Compound; Space group; System; Method; Remark; Donor level (+1/0) above Ev [eV]
Sr2GeO4; P21/c; Cl on O's site; ML-HSE; further charges may be stable; 4.27
Bi₂AsS₂; No. 12; H in an interstitial position (Hᵢ); ML-DD-RSH-CAM; further charges may be stable; 0.58
CaSi(BO₃)₂; No. 148; Al incorporated on the O sublattice (AlO); ML-DD-RSH-CAM; further charges may be stable; 6.33
tantalum pentoxide (Ta₂O₅); No. 8; W incorporated on the Ta sublattice (WTa); ML-r2SCAN with HSE06 band edges; further charges may be stable; 3.57
lutetium metaphosphate (LuP₃O₉); No. 9; missing O atom (VO); ML-HSE; further charges may be stable; 2.32
LiBaAs; No. 187; Ni incorporated on the Li sublattice (NiLi); ML-HSE; further charges may be stable; 0.45
gold(III) oxide (Au₂O₃); No. 43; Cl incorporated on the O sublattice (ClO); ML-r2SCAN with HSE06 band edges; further charges may be stable; 1.85
Ta₂Pd₃Se₈; No. 55; Sn incorporated on the Ta sublattice (SnTa); ML-DD-RSH-CAM; further charges may be stable; 0.31
CdGaSbSe; No. 160; Si incorporated on the Ga sublattice (SiGa); ML-HSE; further charges may be stable; 0.99
KDyS₂; No. 166; Zr incorporated on the Dy sublattice (ZrDy); ML-r2SCAN+rVV10 with HSE06 band edges; "further charges may be stable; 4f levels left out"; 2.55
Pr₂MgNiO₆; No. 186; Pr-on-Mg antisite (PrMg); ML-DD-RSH-CAM; "further charges may be stable; 4f levels left out"; 2.76
Nb₂NiRuSn₂; No. 122; Sb incorporated on the Sn sublattice (SbSn); ML-HSE; further charges may be stable; 0.57
cadmium silicon phosphide chalcopyrite; -; Sb incorporated on the Si sublattice (SbSi); ML-r2SCAN with HSE06 band edges; further charges may be stable; 1.66
Ba2VN3; Cmce; O on N's site; ML-DD-RSH-CAM; further charges may be stable; 2.31
CdZn3S4; I-42m; Cu on Zn's site; ML-HSE; further charges may be stable; 0.01
Ca₃Mg₂Cu₂P₄; No. 164; Li in an interstitial position (Liᵢ); ML-HSE; further charges may be stable; 0.85
Ba₂OTe; No. 129; F incorporated on the Te sublattice (FTe); ML-r2SCAN+rVV10 with HSE06 band edges; further charges may be stable; 2.45
Sr₂GaSbO₆; No. 12; Ga-on-Sr antisite (GaSr); ML-DD-RSH-CAM; further charges may be stable; 3.80
zinc molybdate (ZnMoO₄); No. 12; In incorporated on the Zn sublattice (InZn); ML-DD-RSH-CAM; further charges may be stable; 4.88
Sr₃InRhO₆; No. 167; Sn incorporated on the In sublattice (SnIn); ML-r2SCAN with HSE06 band edges; further charges may be stable; 2.47
Sr₂ZnPdO₅; No. 36; F incorporated on the O sublattice (FO); ML-r2SCAN with HSE06 band edges; further charges may be stable; 1.26
SrYF₅; No. 15; O incorporated on the F sublattice (OF); ML-r2SCAN with HSE06 band edges; further charges may be stable; 1.88
perovskite lanthanum rhodate; -; N incorporated on the O sublattice (NO); ML-r2SCAN with HSE06 band edges; further charges may be stable; 0.57
SiB₂O₅; No. 4; missing O atom (VO); ML-HSE; further charges may be stable; 2.89
BaMo₄O₈(PO₄)₂; No. 121; H in an interstitial position (Hᵢ); ML-HSE; further charges may be stable; 1.81
BaGa₂Si₂O₈; No. 15; F incorporated on the O sublattice (FO); ML-r2SCAN with HSE06 band edges; further charges may be stable; 4.32
anti-Ruddlesden–Popper Ca₄Bi₂O; -; Cl incorporated on the O sublattice (ClO); ML-r2SCAN+rVV10 with HSE06 band edges; further charges may be stable; 1.38
strontium oxide (SrO); No. 225; F incorporated on the O sublattice (FO); ML-r2SCAN with HSE06 band edges; further charges may be stable; 4.81
Cs₄RbNaAs₂; No. 187; missing Cs atom (VCs); ML-HSE; further charges may be stable; 0.23
BaMg5Bi4; P-3m1; Pr on Ba's site; ML-HSE; "further charges may be stable; 4f levels left out"; 0.60
BaSrZn₂O₂Se₂; No. 156; K incorporated on the Ba sublattice (KBa); ML-HSE; further charges may be stable; 0.03
Sr₂Zn₂As₃; No. 12; P incorporated on the As sublattice (PAs); ML-r2SCAN with HSE06 band edges; further charges may be stable; 0.01